Machine-learning estimates for known or invented materials (not simulated directly)

[ML-DFT-r2SCAN] NaHgSe(10-1) slab (No. 14): E_vac − E_VBM = 4.71 eV
[ML-DFT-r2SCAN] Cs2NdYTe4 (P2/m), (110) surface (remark: 4f levels left out): E_vac − E_VBM = 4.16 eV
[ML-DFT-r2SCAN] Y2O2S (I4/mmm), (103) surface: E_vac − E_VBM = 4.49 eV
[ML-r2SCAN+rVV10] YAuS2(100) slab (No. 62): E_vac − E_VBM = 6.23 eV
[ML-DFT-r2SCAN] K6Eu4Ti3W9O42(21-37) slab (No. 166): E_vac − E_VBM = 6.20 eV
[ML-DFT-r2SCAN] Sr3MgGe2O8(001) slab (No. 15): E_vac − E_VBM = 5.34 eV
[ML-DFT-r2SCAN] ZrCuAgI6(01-11) slab (No. 143): E_vac − E_VBM = 5.80 eV
[ML-r2SCAN+rVV10] DyHBr2(001) slab (No. 11) (remark: 4f levels left out): E_vac − E_VBM = 7.14 eV
[ML-r2SCAN+rVV10] Sm3GaO6(112) slab (No. 36) (remark: 4f levels left out): E_vac − E_VBM = 5.64 eV
[ML-DFT-r2SCAN] CaC2O4(011) slab (No. 53): E_vac − E_VBM = 6.81 eV
[ML-DFT-r2SCAN] Na2MnIr2S6(11-2) slab (No. 12): E_vac − E_VBM = 4.88 eV
[ML-r2SCAN+rVV10] Y2ZrGeTe6(10-17) slab (No. 166): E_vac − E_VBM = 5.15 eV
[ML-DFT-r2SCAN] NaLiMgCl4(011) slab (No. 74): E_vac − E_VBM = 7.06 eV
[ML-DFT-r2SCAN] BaZn2(PO4)2(10-11) slab (No. 148): E_vac − E_VBM = 6.51 eV
[ML-r2SCAN+U+rVV10] Fe2Cr3O12(011) slab (No. 14): E_vac − E_VBM = 8.28 eV
[ML-DFT-PBEsol] ZrO2(101) slab (No. 141): E_vac − E_VBM = 7.31 eV